Calculated results with some random noise added

Q: What does approximate HSE06 give for the C_Si-Va_Si complex in β-silicon nitride (remark: the host may rearrange around C_Si–v_Si(-2); C_Si–v_Si(-4) may not be converged; C_Si–v_Si can rearrange into a lower defect)?
A: The (-2/-4) transition level below the conduction band is 3.1 eV.

Q: What does approximate HSE06 give for the Sr_Hf-Ti_Hf complex in ferroelectric orthorhombic hafnium oxide (remark: the host may rearrange around Sr_Hf–Ti_Hf(+2); the host may rearrange around Sr_Hf–Ti_Hf(+1))?
A: The (+2/+1) double donor level below the conduction band is 5.64 eV.

Q: What does approximate HSE06 give for Be on Al's site next to Ti on Al's site in wurtzite AlN (P63mc)?
A: The (+1/0) donor level below the conduction band is 5.15 eV.

Q: What does approximate HSE06 give for the Ca_Al-Va_Al complex in α-alumina (remark: Ca_Al–v_Al(-1) can rearrange into a lower defect; Ca_Al–v_Al can rearrange into a lower defect)?
A: The (-1/-2) double acceptor level below the conduction band is 6.13 eV.